Output of a DFT surrogate for possibly hypothetical materials (not simulated directly):

crystal & functional & Gibbs free energy of grain boundary segregation [eV] \\
\hline
H in Ti at 700 K & ML-r2SCAN & 0.01 \\